formula  symmetry  case  functional  remark  result
amorphous Ge9Te48Se43  -  -  ML-r2SCAN with HSE06's shift  a learned potential made the glass; this method failed a lab check  predicted E_Tauc 0.82 eV
SrTiSiGe2O9  R-3m, no. 166  Si_Ti + Ti_Si antisite pair, charge: 0  ML-r2SCAN  -  antisite pair formation energy (nearby sites) 1.09 eV
ZrSi/GaN (0001) interface  -  -  ML-r2SCAN  -  energy per unit interface area 0.70 J m-2
Ca3Nb/amorphous HfO2  -  -  ML-r2SCAN  a learned potential made the glass  work of adhesion W_ad for rigid separation 2.96 J m-2
intermetallic Ba5Ag4Al  P4/mmm, no. 123  -  ML-r2SCAN  -  Drude plasma frequency 3.57 eV
samarium yttrium oxide SmY3O6  C2, no. 5  -  ML-r2SCAN  -  electron effective mass 0.58 m0
Eu/ZnO (10-10) interface  -  -  ML-r2SCAN with HSE06 band edges  this method failed a lab check  φ_Bn -0.19 eV
BiOCl (001) with a TiAl (101) overlayer  -  -  ML-r2SCAN+rVV10  this method failed a lab check  separation work 0.50 J m-2
magnesium cadmium copper oxide Mg2Cd3Cu4O9  P1, no. 1  -  ML-HSE06  -  predicted bandgap 2.41 eV
Cu (100)/BiOF (001) interface  -  -  ML-r2SCAN+rVV10 with HSE06 band edges  this method failed a lab check  φ_Bn 0.65 eV
scandium niobium iron germanide ScNbFe3Ge  P63mc, no. 186  (10-10) face  ML-r2SCAN  -  workfunction 3.81 eV
Li15Cu9Ti8Ge4O36  P-1  -  ML-r2SCAN+U  -  formation energy from the elements -2.28 eV atom⁻¹
a-Si0.6Ti0.4O1.71N0.19  -  -  ML-r2SCAN  a learned potential made the glass  total dielectric constant (electronic + ionic) 8.7
Rb2PtCl6 (rubidium hexachloroplatinate)  Fm-3m, no. 225  Ni at the Pt position (NiPt)  ML-DD-RSH-CAM  further charges may be stable  (0/−1) defect level above the top of the valence band 2.20 eV
ML TiS3 contacted by ZrSiS  -  -  ML-r2SCAN+rVV10  -  work of adhesion W_adh for rigid separation 0.33 J m-2
scandium beryllium silicide Sc3Be2Si4  Cm, no. 8  -  ML-r2SCAN  -  formation energy from the elements -0.59 eV atom⁻¹